orthorhombic KO (111) grown on cubic FeNi$_3$ (110)
functional: ML-r2SCAN+rVV10
remark: this method failed a lab check
work of interfacial separation: 1.2 J m⁻²

crystalline Y gate electrode on amorphous ZrO$_2$
functional: ML-r²SCAN
remark: a learned potential made the glass; this method failed a lab check
effective metal work function: 3.5 eV

junction between β-(In$_{0.25}$Ga$_{0.75}$)$_2$O$_3$ and β-(In$_{0.125}$Ga$_{0.875}$)$_2$O$_3$ on a (001) β-Al$_{0.75}$In$_{0.5}$Ga$_{0.75}$O$_3$ substrate
functional: an ML model of a dielectric-dependent hybrid with spin–orbit coupling
remark: this method failed a lab check
electron barrier from β-In$_{0.5}$Ga$_{1.5}$O$_3$ into β-In$_{0.25}$Ga$_{1.75}$O$_3$: 0.1 eV

stannous fluoride (Pnma), vacancy-mediated tin self-diffusion, ion charge: 2, path: the easiest
functional: ML-r2SCAN+rVV10 on a learned potential's paths
migration barrier E$_m$: 0.8 eV

Al$_{31}$RhO$_{48}$ (R3)
functional: ML-r²SCAN
remark: without LO-TO splitting
maximum zone-center phonon frequency (no LO-TO splitting): 855 cm⁻¹

Ba6Pu5Mn5Hg4O30 (P1), F on O's site
functional: ML-r2SCAN with HSE06 band edges
remark: further charges may be stable
(+1/0) donor level above the valence band: 1.6 eV

FeSnPbBr$_6$ (Pmm2)
functional: ML-HSE
estimated bandgap: 2.7 eV

melt-quenched amorphous TiSrO$_x$ (Ti:Sr = 59:41)
functional: ML-r2SCAN+rVV10
remark: a learned potential made the glass
formation energy: -3.4 eV per atom

BaLa$_3$Mn$_4$O$_{10}$ (Cc)
functional: ML-r2SCAN+U
estimated bandgap: 0.7 eV

CdSO4 (Cmcm)
functional: ML-HSE
estimated bandgap: 5.0 eV

Co$_3$Al$_5$ (P-4n2)
functional: ML-r²SCAN
heat of formation: -0.3 eV per atom

junction between LaSc$_{0.5}$Y$_{0.5}$O$_3$ and SrZrO$_3$ on a (001) KTaO$_3$ substrate
functional: an ML model of a dielectric-dependent hybrid with spin–orbit coupling
remark: this method failed a lab check
electron barrier from LaSc$_{0.5}$Y$_{0.5}$O$_3$ into SrZrO$_3$: -1.2 eV

Pb3Ga3Pd2BiO14 (P321), Pb migration by the vacancy mechanism, charge: 2, path: the easiest
functional: ML-HSE06 on a learned potential's paths
migration barrier E$_m$: 1.9 eV

amorphous Y54Ga27Ti19 oxide
functional: ML-HSE
remark: a learned potential made the glass
estimated electronic band gap taking tail states into account: 4.6 eV

two-layer Ta$_3$SeI$_7$
functional: ML-r2SCAN+rVV10
remark: this method failed a lab check
interlayer separation energy: 0.26 J m⁻²

YAu$_2$Al$_2$ (112) surface (I4/mmm)
functional: ML-r²SCAN
surface energy γ: 1.2 J m⁻²

single-layer GaTe in contact with Ag (110)
functional: ML-r2SCAN+rVV10 with HSE06 band edges
remark: this method failed a lab check
Schottky barrier to the conduction band: 0.4 eV

lithium indium oxide (001) surface (P-4m2)
functional: ML-r2SCAN+rVV10
ionization energy: 5.6 eV

interface between ErZn$_{12}$ and AlGaN$_2$ (000-1)
functional: ML-r2SCAN with HSE06 band edges
remark: this method failed a lab check; 4f levels left out
Schottky barrier to the conduction band: 2.2 eV

BaLa$_8$CoSi$_6$O$_{26}$ (P3)
functional: ML-r2SCAN+U
heat of formation: -3.5 eV per atom

melt-quenched amorphous HfZrGeKO$_x$ (Hf:Zr:Ge:K = 48:20:19:13)
functional: ML-r2SCAN+rVV10
remark: a learned potential made the glass
material density: 6.8 g cm⁻³

RbAuS3 (C2/c), (20-3) surface
functional: ML-r2SCAN+rVV10
ionization energy: 4.9 eV

LiCoHf4 (Pbam), (010) surface
functional: ML-r²SCAN
vacuum work function: 3.4 eV

TaB on GaN(0001)
functional: ML-r²SCAN
energy per unit interface area: 1.7 J m⁻²

Ir$_3$V gate electrode on amorphous Al$_2$O$_3$
functional: ML-r²SCAN
remark: a learned potential made the glass
unrelaxed work of separation: 1.8 J m⁻²

Al with La in solid solution (900 K)
functional: ML-r²SCAN
free energy of grain boundary segregation: -1.8 eV

BaYZr$_4$N$_7$ (P6$_3$mc)
functional: ML-r²SCAN
optical dielectric constant: 8

Pt with Tl in solid solution (700 K)
functional: ML-r²SCAN
free energy of grain boundary segregation: -0.4 eV

RuAl (110)/Li$_2$O (110) interface
functional: ML-r2SCAN+rVV10 with HSE06 band edges
Schottky barrier to the conduction band: 3.4 eV

Ga (010)/NiSi (011) interface
functional: ML-r2SCAN+rVV10
remark: this method failed a lab check
work of separation (WoS): 2.2 J m⁻²

LaAu$_2$ (21-30) surface (P6/mmm)
functional: ML-r²SCAN
surface energy γ: 1.0 J m⁻²

I4/mmm Cs2HgO2(001) on Pnnm CaBr2(110)
functional: ML-r2SCAN+rVV10
remark: this method failed a lab check
work of interfacial separation: 0.1 J m⁻²